Surrogate-model predictions

Crystal; Functional; Remark; W_sep [J/m^2]
hexagonal MgB2(0001) deposited on tetragonal WO3(001); ML-estimated r2SCAN+rVV10; this method failed a lab check: work of separation; 1.8
orthorhombic HfGeTe4(010) deposited on orthorhombic CaZrO3(100); ML-estimated r2SCAN+rVV10; -; 0.4
P63/mmc Re(10-10) on Fm-3m HfO2(111); ML-estimated r2SCAN+rVV10; this method failed a lab check: work of separation; 1.4
rhombohedral Ti2O3(01-12) deposited on hexagonal WN(0001); ML-estimated r2SCAN+rVV10; -; 4
C11b TaNi2(001) deposited on half-Heusler NdPdBi(100); ML-estimated r2SCAN+rVV10; this method failed a lab check: work of separation; 2.6
R-3m Sb2Te2Se(0001) on I4/mmm Cs2HgO2(101); ML-estimated r2SCAN+rVV10; -; 0.2
cubic LaMg(100) deposited on cubic HfW2(111); ML-estimated r2SCAN+rVV10; -; 3
tetragonal ZnGa2Te4(100) deposited on cubic RbAu(100); ML-estimated r2SCAN+rVV10; -; 1